# Machine-learning estimates for real and hypothetical materials (not simulated directly)

formula & space group & system & theory & remark & defect formation energy E^f for a mid-gap Fermi level [eV] \\
\hline
Sr3B2S6 & C2/c & La on Sr's site, in the growth that favours it most & ML-r²SCAN with HSE06 band edges & further charges may be stable & 0.39 \\
Cs2NaTeCl2F7 & Cc & Te on F's site, in the growth that favours it most & ML-r²SCAN with HSE06 band edges & further charges may be stable & 2.11 \\